Machine-learning estimates for real and hypothetical materials (not simulated directly):

With ML-DFT-r2SCAN, we obtain for the interface between ScGa and AlSb(001) a γ_int of 0.13 J m-2.

Calculations on the interface between Ti2In5 and BeTe(110) with ML-DFT-r2SCAN yield a γ_int of 0.67 J m-2.

Calculations on the interface between AuGa and Ga2AsSb(001) with ML-DFT-r2SCAN yield a γ_int of 0.58 J m-2.

With ML-DFT-r2SCAN, we obtain for Nb3In on O-terminated diamond(001) a γ_int of -4.22 J m-2.